# Estimates from a network trained on simulations (not calculations)

crystal, theory, interface energy per unit area [J/m²]
V3Pd/β-Ga2O3(100) Schottky junction, ML-r2SCAN meta-GGA, -0.17
RhSn2/InAlAs2(110) Schottky junction, ML-r2SCAN meta-GGA, 0.80
Ni2Si/InAs(110) Schottky junction, ML-r2SCAN meta-GGA, 1.38
AuGa2/InAs(001) Schottky junction, ML-r2SCAN meta-GGA, 0.56
ZrGe2/O-terminated diamond(001) Schottky junction, ML-r2SCAN meta-GGA, -4.40
VH2/Ge(001) Schottky junction, ML-r2SCAN meta-GGA, 1.26
YC2/O-terminated diamond(001) Schottky junction, ML-r2SCAN meta-GGA, -3.84
ScAl3/SiGe(001) Schottky junction, ML-r2SCAN meta-GGA, 0.81
HfGa3 on InAlP2(001), ML-r2SCAN meta-GGA, 0.59
ScGa2/AlN(000-1) Schottky junction, ML-r2SCAN meta-GGA, 1.68
RhIn on H-terminated diamond(111), ML-r2SCAN meta-GGA, -0.04
VPt2/6H-SiC(0001) Schottky junction, ML-r2SCAN meta-GGA, 1.10
Ta3Au/Ga2AsSb(001) Schottky junction, ML-r2SCAN meta-GGA, 0.76
HfGa2/diamond(111) Schottky junction, ML-r2SCAN meta-GGA, 3.07
WB2 on AlN(0001), ML-r2SCAN meta-GGA, 1.88
Hf3Si2 on ZnSe(110), ML-r2SCAN meta-GGA, 0.54
PdZn/AlGaN2(10-10) Schottky junction, ML-r2SCAN meta-GGA, 2.03
Zr3Ir/InAs(110) Schottky junction, ML-r2SCAN meta-GGA, -0.51
MoB/BP(001) Schottky junction, ML-r2SCAN meta-GGA, 2.05
InP3/InAlAs2(001) Schottky junction, ML-r2SCAN meta-GGA, 0.75
"Mg2La on Si(110), with segregated As", ML-r2SCAN meta-GGA, -0.50
Ti5Si3/BAs(110) Schottky junction, ML-r2SCAN meta-GGA, 0.88
NiSi2/AlAs(110) Schottky junction, ML-r2SCAN meta-GGA, 1.06
Ni3Sn4/AlGaN2(10-10) Schottky junction, ML-r2SCAN meta-GGA, 1.89